Surrogate-model predictions

Q: What does estimated r2SCAN give for Si-site Lu with an adjacent Si vacancy in charge state +3 in SiC (space group F-43m) (3C)?
A: The energy barrier for diffusion (excluding formation) is 5.73 eV.